# Estimates from a network trained on simulations for known or invented materials (not first-principles results)

With ML-HSE06 hybrid DFT, we obtain for C6H12AsN3 (R3m) an estimated E_g of 4.6 eV.
Calculations on Al0.68Si0.32O0.779N0.587 glass with ML-r2SCAN with HSE06's shift (remark: a learned potential made the glass; this method failed a lab check) yield an estimated Tauc gap of 4.9 eV.
Calculations on a neutral Te monovacancy in tetragonal SnZnNa2Te4 (I-42m, No. 121) (Te-rich) with ML-r2SCAN meta-GGA yield a ΔE_f of 1.1 eV.
With ML-r2SCAN meta-GGA, we obtain for the GaP (100)–HfPt3 interface an interfacial energy γ of 1.1 J m-2.
With ML-r2SCAN with HSE06's shift, we obtain for (GeO2)0.607(SiO2)0.27(La2O3)0.124 glass (remark: a learned potential made the glass; this method failed a lab check) an estimated Tauc gap of 5.3 eV.
With ML-r2SCAN meta-GGA, we obtain for Sr16CeHf7Ti8O48 (Fm-3m) (at 300 K) an isotopically pure κ_ph of 3.2 W m⁻¹ K⁻¹.
Calculations on Ge/Ni grown on Si0.25Ge0.75(001) with ML-HSE06 with spin–orbit coupling (remark: this method failed a lab check) yield a valence-band edge of Ge above that of Ni of 0.9 eV.
With ML-r2SCAN+rVV10 with HSE06 band edges, we obtain for Ag(001) on YTaO4(010) (M′-fergusonite structure) an E_c − E_F at the interface of 1.0 eV.
Calculations on rhombohedral Ca5O7F (R3m, No. 160) with ML-r2SCAN+U yield an average electron effective mass of 4 m_0.
Calculations on orthorhombic Ag3Gd3LaAsS10 (Pcca, No. 54) with ML-DD-r2SCANH with spin-orbit coupling yield an estimated E_g of 1.2 eV.
With ML-r2SCAN with HSE06 band edges, we obtain for interstitial Ac in rhombohedral Al2AcPrO6 (R32, No. 155) (remark: further charges may be stable; 4f levels left out) a (1+/0) donor level above the valence band of 4.6 eV.
With ML-DFT (PBEsol), we obtain for L21-AlTiNi2 a resistivity ρ at 300 K of 46 μΩ cm.
With ML-HSE06 hybrid DFT, we obtain for F vacancy in AgAuF4 (C2/c) (remark: further charges may be stable) a (0/1−) acceptor level above the valence band of 2.2 eV.
With ML-r2SCAN+rVV10 with HSE06 band edges, we obtain for a substitutional K impurity at the Ba site in orthorhombic BaGeSe2 (Pmc2_1, No. 26) (in the growth that favours it most) (remark: further charges may be stable) a formation energy (E_F = E_g/2) of 0.0 eV.
With ML-r2SCAN meta-GGA, we obtain for tetragonal Ru4YGe2 (P4_2/mnm, No. 136) a shear modulus G of 65 GPa.
With ML-r2SCAN+rVV10, we obtain for Al0.68Si0.32O1.048N0.408 glass (remark: a learned potential made the glass) a modulus of elasticity of 164 GPa.